Compound, Theory, Interface energy [J/m²]
WB2 on CdS(000-1), ML-r²SCAN, 1.35
La3Se4 contact on β-Ga2O3(001), ML-r²SCAN, -0.56
Pd5In3 contact on Si(100), ML-r²SCAN, 0.38
Ir2P contact on 3C-SiC(100), ML-r²SCAN, 0.84
Zr2Si contact on β-Ga2O3(001), ML-r²SCAN, -2.62
YCu2 contact on BeTe(001), ML-r²SCAN, -0.60
ScGa3 contact on β-Ga2O3(100), ML-r²SCAN, -2.04
TaCr2 contact on Si(100), ML-r²SCAN, 0.85
ScCu on AlGaN2(000-1), ML-r²SCAN, -0.85
Rh2Ge contact on Cd2SeTe(001), ML-r²SCAN, 0.95
RhTe contact on Si(110), ML-r²SCAN, -0.58
Rh3Se8 contact on InGaP2(001), ML-r²SCAN, 0.42